Surrogate-model predictions

- Na(110)/TiO<sub>2</sub>(001) (brookite type) interface: ML-estimated r2SCAN+rVV10 (remark: this method failed a lab check: a work of adhesion's change between two substrates) interfacial work of separation 1.15 J m-2
- tetragonal YSi<sub>2</sub>(001) with a BaNb<sub>7</sub>O<sub>9</sub>(001) overlayer: ML-estimated r2SCAN+rVV10 interfacial work of separation 0.97 J m-2
- Hf(0001)/shcherbinaite-structured V<sub>2</sub>O<sub>5</sub>(001) interface: ML-estimated r2SCAN+rVV10 (remark: this method failed a lab check: a work of adhesion's change between two substrates) interfacial work of separation 4.64 J m-2
- Ba<sub>3</sub>Nb<sub>2</sub>O<sub>8</sub>(0001) with an In(101) overlayer: ML-estimated r2SCAN+rVV10 (remark: this method failed a lab check: work of separation) interfacial work of separation 0.5 J m-2
- HoTl(111) with a WTe<sub>2</sub>(001) overlayer: ML-estimated r2SCAN+rVV10 interfacial work of separation 1.07 J m-2
- ZrAl<sub>3</sub>(101) with a Cr(110) overlayer: ML-estimated r2SCAN+rVV10 interfacial work of separation 3.29 J m-2
- P6/mmm SrAg5(0001) on R32 Ni3S2(10-11): ML-estimated r2SCAN+rVV10 interfacial work of separation 1.62 J m-2
- LaBr<sub>3</sub>(10-10) with a HfTe<sub>5</sub>(010) overlayer: ML-estimated r2SCAN+rVV10 (remark: this method failed a lab check: work of separation) interfacial work of separation 0.21 J m-2
- BeF<sub>2</sub>(01-11) with a Mo<sub>2</sub>N(001) overlayer: ML-estimated r2SCAN+rVV10 (remark: this method failed a lab check: work of separation) interfacial work of separation 0.93 J m-2
- Pm-3m CsPbF3(110) on P21/c Ba3P14(010): ML-estimated r2SCAN+rVV10 interfacial work of separation 0.64 J m-2
- R32 Ni3Se2(10-11) on Cmc21 BaZnF4(010): ML-estimated r2SCAN+rVV10 (remark: this method failed a lab check: work of separation) interfacial work of separation 0.4 J m-2
- Pm-3m ZrIr3(100) on Pm-3m TiIr3(110): ML-estimated r2SCAN+rVV10 interfacial work of separation 5.68 J m-2